Machine-learning estimates for possibly hypothetical materials:

ML-r²SCAN run on tetragonal Sr₃Ca₁₂Ag intermetallic (P4/mmm) finished: ε″ (interband, 0.75 eV) = 30
ML-r²SCAN run on orthorhombic GdIn₂Ga₂Pd₁₀ intermetallic (Amm2) finished: ε″ (interband, 0.75 eV) = 53
ML-r²SCAN run on Ba3Nb2V (P21/m) finished: ε″ (interband, 0.75 eV) = 34
ML-r²SCAN run on orthorhombic Ba₃Al₃Si₂ (barium aluminum silicide) (Cmcm) finished: ε″ (interband, 0.75 eV) = 18
ML-r²SCAN run on orthorhombic V₃Pt₄Si₄ (vanadium platinum silicide) (Immm) finished: ε″ (interband, 0.75 eV) = 26
ML-r²SCAN run on tetragonal Ti₄VMn₅ intermetallic (P4/mmm) finished: ε″ (interband, 0.75 eV) = 42
ML-r²SCAN run on orthorhombic Ca₃Mn₅ intermetallic (Cmcm) finished: ε″ (interband, 0.75 eV) = 39
ML-r²SCAN run on orthorhombic Y₃Ag₂Al₉ intermetallic (Immm) finished: ε″ (interband, 0.75 eV) = 43
ML-r²SCAN run on rhombohedral ZrTi₂AlTe₄ (zirconium titanium aluminum telluride) (R3̄m) finished: ε″ (interband, 0.75 eV) = 28
ML-r²SCAN run on monoclinic Hf₃Zn₄In₂Fe₃ intermetallic (P2₁/m) finished: ε″ (interband, 0.75 eV) = 46
ML-r²SCAN run on Zr2Au3Al3 (Pmmm) finished: ε″ (interband, 0.75 eV) = 40
ML-r²SCAN run on orthorhombic Ca₂PdCrSn₄ intermetallic (Amm2) finished: ε″ (interband, 0.75 eV) = 33
ML-r²SCAN run on tetragonal Cr₂NiB₂ (chromium nickel boride) (P4/mbm) finished: ε″ (interband, 0.75 eV) = 47
ML-r²SCAN run on tetragonal Ti₃Mn₂Ag intermetallic (P4/mmm) finished: ε″ (interband, 0.75 eV) = 43
ML-r²SCAN run on orthorhombic Cu₄La₃Sn₄ intermetallic (Immm) finished: ε″ (interband, 0.75 eV) = 21
ML-r²SCAN run on hexagonal Mg₂PtAs (magnesium platinum arsenide) (P6₃/mmc) finished: ε″ (interband, 0.75 eV) = 10
ML-r²SCAN run on tetragonal Ti₂CuIr₁₂W intermetallic (P4̄m2) finished: ε″ (interband, 0.75 eV) = 62
ML-r²SCAN run on hexagonal Ta₂IrCu₃ intermetallic (P6₃/mmc) finished: ε″ (interband, 0.75 eV) = 66
ML-r²SCAN run on orthorhombic Y₄ZnGaO (yttrium zinc gallium oxide) (Cmcm) finished: ε″ (interband, 0.75 eV) = 31
ML-r²SCAN run on orthorhombic ScAl₄Cu₇Ir intermetallic (Pbam) finished: ε″ (interband, 0.75 eV) = 66
ML-r²SCAN run on La2RhIrN2 (Pmmm) finished: ε″ (interband, 0.75 eV) = 20
ML-r²SCAN run on Sc2Al3Ga (Pmm2) finished: ε″ (interband, 0.75 eV) = 29
ML-r²SCAN run on orthorhombic Ba₃Au₄Sn₄ intermetallic (Amm2) finished: ε″ (interband, 0.75 eV) = 35
ML-r²SCAN run on monoclinic Rh₂CrP (rhodium chromium phosphide) (P2₁/c) finished: ε″ (interband, 0.75 eV) = 39
ML-r²SCAN run on tetragonal UCu₂Si₂ (uranium copper silicide) (I4/mmm) finished: ε″ (interband, 0.75 eV) = 38
ML-r²SCAN run on tetragonal SrPdZnGa₂ intermetallic (I4̄m2) finished: ε″ (interband, 0.75 eV) = 31
ML-r²SCAN run on FeScHf (Cmcm) finished: ε″ (interband, 0.75 eV) = 40
ML-r²SCAN run on hexagonal AlNb₄C₂P (P6̄m2) finished: ε″ (interband, 0.75 eV) = 33
ML-r²SCAN run on Cu8Li2Al (P1) finished: ε″ (interband, 0.75 eV) = 45
ML-r²SCAN run on Ca3Rh4Ag4 (I-43m) finished: ε″ (interband, 0.75 eV) = 55
ML-r²SCAN run on orthorhombic TiGaGe (titanium gallium germanide) (Cmcm) finished: ε″ (interband, 0.75 eV) = 27
ML-r²SCAN+rVV10 run on SrPdPtBi2 (P21/m) finished: ε″ (interband, 0.75 eV) = 45